Rough figures, taken from calculations and perturbed at random.

We report the approximate DFT (r2SCAN) segregation energy (from the interior of Al0.25Ga0.75N) for Al0.25Ga0.75N on (0001) GaN with Bi substitution for N at the interface (2.85×10¹⁴ cm⁻²) as -0.47 eV.
Modelling interstitial H at the AlAs/GaAs(001) interface (1.56×10¹⁴ cm⁻²) (remark: a nearly equal site gives another shift) with approximate DFT (r2SCAN), one finds that the segregation energy (from the interior of GaAs) is -0.1 eV.
The approximate hybrid DFT (HSE06) prediction for the segregation energy (from the interior of Si0.5Ge0.5) of Al in place of Ge or Si at the interface of Si0.5Ge0.5 on Si(111) (1.95×10¹⁴ per cm²) (remark: the alloy is an ordered stand-in) is 0.07 eV.
Entry for the In-on-Al or In-on-Ga substitutional defect at the interface of Al0.25Ga0.75As on (001) GaAs (1.56×10¹⁴ cm⁻²): approximate hybrid DFT (HSE06) segregation energy (from the interior of GaAs) = about 0.02 eV.
